Estimates, from a fitted model

ML-estimated volume per atom [Å³]
MoCrO6 (#15): 14.5
Gd7In11Br4: 26
Rb3CoPBr4O3: 26
InH5O0.5C4.5Br3N (#61): 16.3
V6Pr0.8Gd0.2S8: 16.7
ZrAg8Hg3S9: 21
InAgTeSe: 30
Sr5ScSi4H2N9: 13.8
K5IP3S12 (#14): 28
Co2S0.01O2.99: 9.1
H4GaAsO6: 10.0
CsAg2I3O9: 17.5
GdZn3: 18.9
Na10ZnNC3Cl3O3: 17.6
WSb3: 23
SbCoCsO4F: 16.4
CaPdCl4: 25
Na2O10SW2: 13.4
PtGe2O4N3H8Br2: 13.0
La3SiAgTe7: 31
Sr3WO5Br2: 19.3
BaCo2C2O6F2: 11.9
Mg2H7Ga3C6O6: 11.7
AlB5H10C2Cr2O10: 10.4
Ag2C4P2O7IH10: 11.8
Ba3Al2B3P7: 23
RbYTe4: 35
Ge0.2O0.06Pb0.8Se0.94: 28
Tb9Sb16Br3 (#176): 27
CaHfSi2O7: 12.3
GdB2H3O6: 9.2
Cr0.05Rh0.95Se1.9: 18.1